The numbers that follow are not calculations or measurements: all are machine-learned estimates of what the specified method would give. Some random noise has been added.

Entry for the Al-on-Si substitution sitting between the VCoSi film and the Si(111) surface (remark: an idealized interface): ML-predicted r²SCAN dopant segregation energy (positive if the dopant prefers the semiconductor interior to every interface site) = -1.3 eV.
If you need the energy of segregation (dopant at the optimal interface site minus dopant in the semiconductor) for a single Si atom replacing Ge at the interface between Mo₃Si and Ge(001) (remark: an idealized interface), ML-predicted r²SCAN gives about -0.4 eV.
Q: What is the ML-predicted r²SCAN interface segregation energy (lowest-energy interface site minus semiconductor bulk site) for Sn substituting for Si where Sn (white tin) meets Si(111) (remark: an idealized interface)? A: about -0.55 eV.
The entry for the TiN/Si(110) heterointerface hosting As substituting for Si (remark: an idealized interface) records the ML-predicted r²SCAN best-site segregation energy as about -0.9 eV.
As for an extra Cr atom between lattice sites at the ZrVSi/Si(001) interface (remark: an idealized interface), the minimum segregation energy (interface minus semiconductor interior, at the most favourable site) with ML-predicted r²SCAN comes out at -2.08 eV.
In the ML-predicted r²SCAN description of one W atom in an interstitial position at an interface site in the Na/Si(110) stack (remark: an idealized interface), the segregation energy (energy change on moving the dopant from inside the semiconductor to its most stable interface site) is -1.6 eV.
With exchange and correlation described by ML-predicted r²SCAN, the segregation energy (dopant energy at the best interface site minus that inside the semiconductor) for the Cl_i defect where Eu meets Si(001) (remark: an idealized interface) is about -7.3 eV.
In ML-predicted r²SCAN, the segregation energy (negative when the best interface site is more stable than a site inside the semiconductor) associated with the Cr_i defect at the boundary between Si(111) and a film of TiCr₂ (remark: an idealized interface) is -2.6 eV.
Within ML-predicted r²SCAN, the bulk-to-interface transfer energy (dopant energy at the best interface site minus that in the semiconductor) for a substitutional Ge atom placed at the a-Ga₀.₉Al₀.₁O₁.₅-on-Si(001) interface (remark: an idealized interface; a learned potential made the glass) comes to 0.5 eV.
For the solute segregation energy (energy with the dopant at its preferred interface site less that with it in the semiconductor) of a single S interstitial at the Ge(001) face beneath a layer of Ga (remark: an idealized interface), ML-predicted r²SCAN yields -2.81 eV.
Within the ML-predicted r²SCAN approximation, the segregation energy for an interstitial Hf atom at the interface between Nb₃Pt (relaxed from COD 1538015) and Si(001) (remark: an idealized interface) takes the value -2.71 eV.
